Surrogate-model predictions (not calculations)

compound  space group  system  functional  remark  result
BaHgCaGe₂O₇  P6̄  -  ML-r2SCAN  -  ε_∞ 3.54
CaSnF₆·2H₂O  C2/m  -  ML-HSE06  -  estimated VBM–CBM gap 7.12 eV
DyTi₃V₄P₉O₄₀  P1  -  ML-r2SCAN  -  total (electronic + ionic) dielectric constant 17.8
calcium indium telluride Ca₄In₂Te₅  P3̄m1  -  ML-r2SCAN  without LO-TO splitting  highest-frequency Γ mode without LO–TO splitting 214 cm^-1
ScRh₃(100) (Pm3̄m) on a PbTi₃O₇(100) (P2₁/m) substrate  -  -  ML-r2SCAN+rVV10  this method failed a lab check  work of separation 1.70 J m⁻²
zinc tin mercury chloride Zn₇Sn₁₄HgCl₄₄  Cmcm  -  ML-r2SCAN  -  conduction-band effective mass 2.66 m0
Ge₃₈Se₁₈Te₄₄ glass  -  -  ML-r2SCAN with HSE06's shift  a learned potential made the glass; this method failed a lab check  estimated E_g (Tauc) 0.60 eV
Fm-3m Ac(111) on P63/mmc Be(0001)  -  -  ML-r2SCAN+rVV10  this method failed a lab check  work of separation 2.46 J m⁻²
rubidium thallium zirconium sulfide RbTlZrS₃  P2₁/m  at 300 K  ML-r2SCAN+rVV10  -  isotopically pure lattice thermal conductivity 0.99 W/(m K)
Au(100) (Fm3̄m) on an OsAl₂(001) (I4/mmm) substrate  -  -  ML-r2SCAN+rVV10  this method failed a lab check  work of separation 3.04 J m⁻²
Ir with K in solid solution (550 K)  -  -  ML-r2SCAN  -  grain boundary segregation free energy -2.13 eV
Cu₂GeTeS₂  Cc  -  ML-r2SCAN  -  ε_∞ 13.5